Machine-learning estimates, not calculations

crystal & functional & remark & work of separation W_sep [J m⁻²] \\
\hline
β-Co (100)/ZrRu (100) stack & ML-r2SCAN+rVV10 & - & 4.3 \\
ZrAl3 (001)/Y2C3 (100) stack & ML-r2SCAN+rVV10 & - & 2.3 \\
Ta3B2 (100)/Ta2C (01-11) stack & ML-r2SCAN+rVV10 & - & 4.4 \\
TiAl3 (101)/TaSi2 (10-11) stack & ML-r2SCAN+rVV10 & - & 3.2 \\
ScPO4 (110)/PdF4 (010) stack & ML-r2SCAN+rVV10 & - & 0.6 \\
Pd (001) on LiYF4 (101) & ML-r2SCAN+rVV10 & this method failed a lab check: a work of adhesion's change between two substrates & 0.5 \\
Fm-3m Cu(100) on Pm-3m ThRh3(110) & ML-r2SCAN+rVV10 & - & 3.6 \\
Ta (110)/BaPd (111) stack & ML-r2SCAN+rVV10 & - & 2.4 \\
MgAg (100)/SrNiF6 (11-20) stack & ML-r2SCAN+rVV10 & this method failed a lab check: work of separation & 5.3 \\
ZrN (100)/ZnSiN2 (010) stack & ML-r2SCAN+rVV10 & this method failed a lab check: work of separation & 1.8 \\
Ti2GaN (0001)/AlN (10-10) stack & ML-r2SCAN+rVV10 & this method failed a lab check: work of separation & 3.7 \\
Sb (0001)/BiF3 (100) stack & ML-r2SCAN+rVV10 & this method failed a lab check: work of separation & 0.3 \\
NiSb (10-10)/Ba4Sb2O (101) stack & ML-r2SCAN+rVV10 & this method failed a lab check: work of separation & 1 \\
TiIr3 (111)/CdAs2 (100) stack & ML-r2SCAN+rVV10 & this method failed a lab check: work of separation & 2.2 \\
Pt (110)/K2PtCl6 (110) stack & ML-r2SCAN+rVV10 & this method failed a lab check: work of separation & 0.9 \\
Ag (100)/HfB12 (100) stack & ML-r2SCAN+rVV10 & - & 2.1 \\